Estimates, from a fitted model

Table. ML-estimated melting point [K].
Ba1.7758Sr0.0362H2.618Br: 1094
orthorhombic CaPbClF$_{7}$ [Cmcm]: 668
NaGa: 739
HfHg$_{3}$S$_{2}$Cl$_{6}$: 717
Dy2Se3: 1923
hexagonal CsK$_{2}$As [P6$_{3}$/mmc]: 876
Ni(ClO$_{4}$)$_{2}$: 604
Ba4Sm4Se3S7: 1907
ZrSb$_{3}$: 1424
hexagonal BaHg$_{2}$ [P6/mmm]: 943
cubic Mn$_{17}$O$_{15}$ [Pm$\bar{3}$m]: 2058
orthorhombic MoI [Cmcm]: 1013
DyTl$_{2}$Br$_{5}$: 803
K$_{0.91}$Cs$_{0.09}$Cl: 983
SrBr: 1189
In$_{2}$Ti$_{2}$O$_{7}$: 1795
Mn$_{6}$AlV$_{7}$O$_{25}$: 1350
CaIn3 [Pm-3m]: 994
Sr$_{3}$Ho$_{4}$S$_{9}$: 1973
AlTl2 [Pnma]: 550
LuBi$_{2}$: 1243
monoclinic PbBr$_{4}$ [C2/c]: 396
K2MnH9: 597
EuBr$_{2}$: 1044
GdIn2: 1497
Ba0.95Pb0.05F2: 1528
Cu$_{5}$Se$_{3}$: 1162
Rb9La3ScI18Br3: 864
Rb$_{3}$LiYI$_{7}$: 828
CeSiS3: 1634
CuGa$_{0.97}$In$_{0.03}$S$_{2}$: 1471
Ta11Ge10: 2037